Estimates, from a fitted model

The ML-estimated polycrystalline Young's modulus of Ba2LaTaO6 is usually quoted as 129 GPa.

Inset: Tl3HS4; ML-estimated thermal conductivity = 0.62 W/(m K).

Under ambient conditions, S0.92Li0.08 (R-3, #148) has an ML-estimated thermal conductivity of 0.016 W/(cm K).

Recall: the ML-estimated refractive index of InCl3 is 1.78.